Within ML-DFT (r2SCAN), Zr$_4$Sc$_3$SnAu$_5$ [Cm] is found to have a resistivity ρ at 300 K of 105 uOhm cm. Within ML-r2SCAN+rVV10 with HSE06 band edges, monolayer SnS on AuAl2(111) (remark: this method failed a lab check) is found to have an electron Schottky barrier of 0.85 eV. Within ML-DFT (r2SCAN), LiSm$_3$O$_2$ [P6$_3$/mmc] is found to have an E$_{form}$ of -1.98 eV per atom. Within ML-DFT (r2SCAN), the (0 1 0) surface plane of BaY$_3$Al$_3$Ge$_5$ [Cm] is found to have a surface energy per unit area of 0.93 J/m². Within ML-r2SCAN+rVV10, Ge$_{13}$H$_{12}$N$_4$O$_2$ [P2$_1$/m] is found to have a conduction-band effective mass of 0.80 mₑ. Within an ML model of the study of adsorption in HSE06 (starting from r2SCAN's structures), the (0 0 1) surface plane of V$_3$Co$_3$Ga$_2$ [C2/m] is found to have a HSE06 ΔE$_{ads}$(F) of -0.54 eV. Within ML-r2SCAN+rVV10, VN(100)/single-layer GaS is found to have a W$_{ad}$ (unrelaxed) of 0.49 J/m². Within ML-HSE06 + SOC, AlSb/CdSe$_{1-x}$Te$_x$ (x = 0.0625) grown on InSb(001) (remark: this method failed a lab check) is found to have a conduction band offset of CdSe$_{0.9375}$Te$_{0.0625}$ with respect to AlSb of -1.06 eV. amorphous germanium-antimony-tellurium-selenium (40 at.% Ge, 15 at.% Sb, 26 at.% Te and 19 at.% Se) was studied in ML-DFT (r2SCAN) (remark: a learned potential made the glass), where its ε(0) equals 29.9. TeTiCl$_6$ [I4$_1$22] was studied in ML-r2SCAN+U, where its E$_{form}$ equals -1.28 eV per atom. Within ML-DFT-PBEsol, EuIn$_5$ [P6/mmm] is found to have a resistivity ρ at 300 K of 31.9 uOhm cm. HfMg$_2$Mn$_2$CuIr [R$\bar{3}$m] was studied in ML-DFT-PBEsol, where its estimated band-gap energy equals 0.00 eV.